Crystal & Symmetry & Functional & Bulk elastic modulus [GPa] \\
\hline
Ir$_2$PBi$_3$ & P2$_1$, monoclinic & ML-r²SCAN & 125 \\
B$_{2}$CuTi$_{2}$ & #65 & ML-r²SCAN & 197 \\
LaAu$_3$C$_3$ & P3m1, trigonal & ML-r²SCAN & 109 \\
ScTe$_{12}$S$_7$ & R$\bar{3}$m, rhombohedral & ML-r2SCAN+rVV10 & 25.6 \\